Estimated by a model fitted to DFT

Formula  Method  Remark  Result
Ti2O(0001) (P-3m1) with an Ir2Si(010) (Pnma) overlayer  ML-estimated r²SCAN+rVV10  -  work per unit area to separate the interface into two free surfaces 5.81 J m⁻²
Ni3P(100) (I-4) with an ErSb(100) (Fm-3m) overlayer  ML-estimated r²SCAN+rVV10  -  work per unit area to separate the interface into two free surfaces 2.37 J m⁻²
Cu3VS4(100) (P-43m) with a MgIn2S4(100) (Fd-3m) overlayer  ML-estimated r²SCAN+rVV10  -  work per unit area to separate the interface into two free surfaces 0.61 J m⁻²
LiBr(100) (Fm-3m) with a Bi2TeO5(100) (Aem2) overlayer  ML-estimated r²SCAN+rVV10  -  work per unit area to separate the interface into two free surfaces 0.47 J m⁻²
BaAgSb(10-10) (P6_3/mmc) with a HfSiS(001) (P4/nmm) overlayer  ML-estimated r²SCAN+rVV10  this method failed a lab check: work of separation  work per unit area to separate the interface into two free surfaces 0.53 J m⁻²
Ir3Si(110) (I4/mcm) with an YGe3(010) (Cmcm) overlayer  ML-estimated r²SCAN+rVV10  -  work per unit area to separate the interface into two free surfaces 5.03 J m⁻²
NdGa2(10-12) (P6/mmm) with a ZrTe3(001) (P2_1/m) overlayer  ML-estimated r²SCAN+rVV10  -  work per unit area to separate the interface into two free surfaces 1.4 J m⁻²
LaPt2(110) (Fd-3m) with a Zr5Ge3(10-10) (P6_3/mcm) overlayer  ML-estimated r²SCAN+rVV10  -  work per unit area to separate the interface into two free surfaces 3.86 J m⁻²
CoSi(110) (P2_13) with a TiB(001) (Pnma) overlayer  ML-estimated r²SCAN+rVV10  -  work per unit area to separate the interface into two free surfaces 4.27 J m⁻²
Nb(100) (Im-3m) with a Zn(0001) (P6_3/mmc) overlayer  ML-estimated r²SCAN+rVV10  -  work per unit area to separate the interface into two free surfaces 3.1 J m⁻²
PrPt2(111) (Fd-3m) with an YSi2(10-10) (P6/mmm) overlayer  ML-estimated r²SCAN+rVV10  -  work per unit area to separate the interface into two free surfaces 3.1 J m⁻²
AlN(10-10) (P6_3mc) with a Nb3Au(100) (Pm-3n) overlayer  ML-estimated r²SCAN+rVV10  this method failed a lab check: work of separation  work per unit area to separate the interface into two free surfaces 3.27 J m⁻²
P63/mmc Tc(0001) on Cmcm ScGe(001)  ML-estimated r²SCAN+rVV10  -  work per unit area to separate the interface into two free surfaces 3.24 J m⁻²
PtO2(110) (Pnnm) with a BaNbO3(100) (Pm-3m) overlayer  ML-estimated r²SCAN+rVV10  this method failed a lab check: work of separation  work per unit area to separate the interface into two free surfaces 3.57 J m⁻²
Fm-3m SrSe(100) on F-43m ScNiSb(100)  ML-estimated r²SCAN+rVV10  -  work per unit area to separate the interface into two free surfaces 1.41 J m⁻²
Cmc21 Bi2SiO5(100) on Fm-3m LuN(100)  ML-estimated r²SCAN+rVV10  -  work per unit area to separate the interface into two free surfaces 1.72 J m⁻²
Ti2AlN(10-10) (P6_3/mmc) with a Nb2Se(100) (C2/m) overlayer  ML-estimated r²SCAN+rVV10  -  work per unit area to separate the interface into two free surfaces 1.53 J m⁻²
La(111) on LiCl(110)  ML-estimated r²SCAN+rVV10  this method failed a lab check: a work of adhesion's change between two substrates  reversible work per unit area to separate the interface into two free surfaces 0.63 J m⁻²
PrN(100) (Fm-3m) with a RuAl(110) (Pm-3m) overlayer  ML-estimated r²SCAN+rVV10  this method failed a lab check: work of separation  work per unit area to separate the interface into two free surfaces 2.06 J m⁻²
Pnnm PtGe2(110) on Fdd2 Au2O3(110)  ML-estimated r²SCAN+rVV10  this method failed a lab check: work of separation  work per unit area to separate the interface into two free surfaces 3.85 J m⁻²
Ti(10-10) (P6_3/mmc) with an Ag3Sn(001) (Pmmn) overlayer  ML-estimated r²SCAN+rVV10  -  work per unit area to separate the interface into two free surfaces 3.34 J m⁻²
Pm-3m TiIr3(100) on Fm-3m ThN(100)  ML-estimated r²SCAN+rVV10  -  work per unit area to separate the interface into two free surfaces 3.76 J m⁻²
RuB2(110) (Pmmn) with a CuAu3(100) (Pm-3m) overlayer  ML-estimated r²SCAN+rVV10  -  work per unit area to separate the interface into two free surfaces 3.11 J m⁻²
ScAl3N4(010) (Cm) [wurtzite (11-20)] with a Sb(0001) (R-3m) overlayer  ML-estimated r²SCAN+rVV10  this method failed a lab check: work of separation  work per unit area to separate the interface into two free surfaces 0.52 J m⁻²